Properties predicted by machine learning (not simulated directly)

[an ML model of a dielectric-dependent hybrid+SOC] β-AlInxGa1−xO3 (x = 0.25)/β-Al1.25In0.25Ga0.5O3 heterostructure on β-Ga2O3(−201) (remark: this method failed a lab check): conduction band lineup (β-Al1.25In0.25Ga0.5O3 measured from β-AlIn0.25Ga0.75O3) = 0.1 eV
[an ML model of a dielectric-dependent hybrid+SOC] KTaxNb1−xO3 (x = 0.75)/PbHfxTi1−xO3 (x = 0.5) heterostructure on SrTiO3(001) (remark: this method failed a lab check): conduction band lineup (PbHf0.5Ti0.5O3 measured from KTa0.75Nb0.25O3) = 0.7 eV
[an ML model of a dielectric-dependent hybrid+SOC] BaxPb1−xHfO3 (x = 0.5)/LaxBi1−xScO3 (x = 0.5) heterostructure on KTa0.5Sb0.5O3(001) (remark: this method failed a lab check): conduction band lineup (La0.5Bi0.5ScO3 measured from Ba0.5Pb0.5HfO3) = 0.2 eV
[an ML model of a dielectric-dependent hybrid+SOC] β-(AlxGa1−x)2O3 (x = 0.75)/β-AlGaO3 heterostructure on β-Ga2O3(−201) (remark: this method failed a lab check): conduction band lineup (β-AlGaO3 measured from β-Al1.5Ga0.5O3) = -0.4 eV